Surrogate-model predictions

Within ML-estimated r2SCAN+rVV10, the Mg(0001) [P6₃/mmc]/Nb₃B₂(100) [P4/mbm] interface is found to have a work of separation (WoS) of 2.37 J/m².
the Ti₂GaC(0001) [P6₃/mmc]/Tm(10-10) [P6₃/mmc] interface was studied in ML-estimated r2SCAN+rVV10, where its work of separation (WoS) equals 3.21 J/m².
Within ML-estimated r2SCAN+rVV10, the Pt₃Si(11-1) [C2/m]/NdBO₃(011) [Pnma] interface (remark: this method failed a lab check: work of separation) is found to have a work of separation (WoS) of 1.22 J/m².
Within ML-estimated r2SCAN+rVV10, Sr(111) on MoO3(100) (molybdite structure) (remark: this method failed a lab check: a work of adhesion's change between two substrates) is found to have an interfacial cleavage energy of 4.33 J/m².
the La₃TaO₇(001) [Cmcm]/MgSc₂S₄(110) [Fd-3m] interface was studied in ML-estimated r2SCAN+rVV10, where its work of separation (WoS) equals 1.09 J/m².
I4/mmm NbGa3(001) on Fm-3m ThGe(100) was studied in ML-estimated r2SCAN+rVV10, where its work of separation (WoS) equals 2.28 J/m².
C2/c GdNbO4(110) on Fd-3m Si(111) was studied in ML-estimated r2SCAN+rVV10, where its work of separation (WoS) equals 1.6 J/m².
Within ML-estimated r2SCAN+rVV10, the PtCoO₂(01-12) [R-3m]/HfSi₂(010) [Cmcm] interface is found to have a work of separation (WoS) of 3.36 J/m².
Within ML-estimated r2SCAN+rVV10, the Au(110) [Fm-3m]/BaNiF₆(11-20) [R-3m] interface (remark: this method failed a lab check: work of separation) is found to have a work of separation (WoS) of 0.92 J/m².
Within ML-estimated r2SCAN+rVV10, the RhTe(10-10) [P6₃/mmc]/RbGeI₃(100) [Pm-3m] interface (remark: this method failed a lab check: work of separation) is found to have a work of separation (WoS) of 0.28 J/m².
the PdSi(101) [Pnma]/As₂Te₃(100) [C2/m] interface was studied in ML-estimated r2SCAN+rVV10 (remark: this method failed a lab check: work of separation), where its work of separation (WoS) equals 0.65 J/m².
Pd(001)/N-terminated Ta₂N(11−21) was studied in ML-estimated r2SCAN+rVV10 (remark: this method has passed no lab check, and failed one on pairs that react), where its interfacial cleavage energy equals 3.05 J/m².
the TiNiSn(100) [F-43m]/KZnF₃(110) [Pm-3m] interface was studied in ML-estimated r2SCAN+rVV10, where its work of separation (WoS) equals 1.01 J/m².
Within ML-estimated r2SCAN+rVV10, the WSi₂(001) [I4/mmm]/CuSe₂(010) [Pnnm] interface is found to have a work of separation (WoS) of 1.42 J/m².
the Y₃Ge₄(001) [Cmcm]/Fe₃Al₂Si₄(001) [Cmcm] interface was studied in ML-estimated r2SCAN+rVV10, where its work of separation (WoS) equals 2.65 J/m².
Mo(110)/ZnTiO₃(10−14) was studied in ML-estimated r2SCAN+rVV10 (remark: this method failed a lab check: a work of adhesion's change between two substrates), where its interfacial cleavage energy equals 2.14 J/m².